Estimates for ideal, clean interfaces

GdAlO3(110)/GaGeTe(0001) interface; ML-predicted r2SCAN+rVV10; work of separation: 0.34 J/m²